KZr5O2N4 (R-3m, rhombohedral) was studied in ML-PBEsol+U (remark: without LO-TO splitting), where its highest Γ-point phonon frequency equals 585 cm⁻¹.